Estimates for ideal, clean interfaces

estimated r2SCAN+rVV10 gives trigonal TiTe2 (0001) covered by rhombohedral SrSn2As2 (0001) a work of interfacial separation of 0.4 J/m².
estimated r2SCAN+rVV10 gives B1 KF (100) covered by cubic ZrB12 (100) (remark: this method failed a lab check: work of separation) a work of interfacial separation of 0.7 J/m².
estimated r2SCAN+rVV10 gives Pm-3m TiIr3(111) on P-3m1 PdTe2(0001) a work of interfacial separation of 2.4 J/m².
estimated r2SCAN+rVV10 gives hexagonal SrIn2P2 (0001) covered by cubic TiIr3 (111) (remark: this method failed a lab check: work of separation) a work of interfacial separation of 2.7 J/m².
estimated r2SCAN+rVV10 gives body-centered cubic Nb (100) covered by Cu3Au-type NbIr3 (111) a work of interfacial separation of 4.8 J/m².
estimated r2SCAN+rVV10 gives the interface between Al (001) and M′-fergusonite-type YTaO4 (−111) (remark: this method failed a lab check: a work of adhesion's change between two substrates) a work of separation (WoS) of 0.8 J/m².
estimated r2SCAN+rVV10 predicts that cubic Cu3NbS4 (100) covered by rhombohedral perovskite LaCuO3 (01-12) (remark: this method failed a lab check: work of separation) has a work of interfacial separation of 1.1 J/m².
estimated r2SCAN+rVV10 predicts that Cmc21 Rb2Se3(110) on P-3m1 Er2O2Se(0001) has a work of interfacial separation of 0.4 J/m².